ML estimates for materials that may not exist (not calculations).

| crystal | symmetry | functional | estimated energy band gap [eV] |
|---|---|---|---|
| UCsSbO6 | P1, triclinic | ML-DD-RSH-CAM with spin-orbit coupling | 5.58 |
| W2PtMgS8 | P42/mcm, tetragonal | ML-HSE06+D3 | 2.07 |
| Ta2O9S2 | P21/c, monoclinic | ML-HSE06 | 4.12 |
| Ag4MnSe4 | I-42m | ML-HSE06 | 0.00 |
| Au2Co10GaIn13Li2 | P-3m1, trigonal | ML-HSE06 | 0.00 |
| GeSn | F-43m, cubic | ML-HSEsol | 0.29 |
| Mg2P2O7 | C2/m, monoclinic | ML-HSE06 | 7.51 |
| V3SbP6O24 | P1, triclinic | ML-HSE06 | 2.24 |
| Na4Sn2Si3O12 | R-3c | ML-evGW0 | 6.84 |
| KTiO(AsO4) | C2/c | ML-HSE06 | 4.37 |
| AlSrNaTeO6 | F-43m, cubic | ML-HSE06 | 3.18 |
| KSr2Y2Sn2O12As | Ibca, orthorhombic | ML-HSE06 | 4.10 |
| RbPaTeMoO8 | P21/c, monoclinic | ML-HSE06 | 4.14 |
| K2CaI2Cl2 | P-3m1 | ML-GW (G0W0@r²SCAN) | 6.67 |
| KSe6S | P2/c, monoclinic | ML-HSE06 | 1.57 |
| Mg4BaSe2S3 | C2/m, monoclinic | ML-HSE06 | 3.04 |
| Bi2BeNa4 | R-3m, rhombohedral | ML-HSE06 | 0.88 |
| CdIn2SnAsP3 | Cm | ML-DD-RSH-CAM with spin-orbit coupling | 0.94 |
| Na2SiS5 | I4/mcm, tetragonal | ML-HSE06 | 2.90 |
| HfRuRhAg | C2 | ML-HSE06 | 0.00 |
| Ti3FeO6 | P-62m, hexagonal | ML-HSE06 | 0.53 |
| Hf3Te2Se4 | Fd-3m, cubic | ML-G0W0 with spin-orbit coupling | 0.68 |
| NiYMgSe3 | Cmcm, orthorhombic | ML-HSE06 | 1.17 |
| Gd3Li3Cs7H19 | Fm-3m, cubic | ML-HSE06 | 3.09 |